# Predictions of a model fitted to DFT for known or invented materials

We ran ML-r²SCAN on cubic PbReF₆ (No. 225) and found that its E(VB) − E(VB−1) in the spin channel of the valence-band maximum is 0.007 eV.

We ran ML-HSE06 with spin–orbit coupling on the Hg₀.₅Zn₀.₃₁₂₅Mg₀.₁₈₇₅S–Al₀.₁₈₇₅In₀.₈₁₂₅P heterointerface, (001) orientation, at the in-plane lattice constant of GaAs and found that its estimated energy gap of Hg₀.₅Zn₀.₃₁₂₅Mg₀.₁₈₇₅S is 1.74 eV.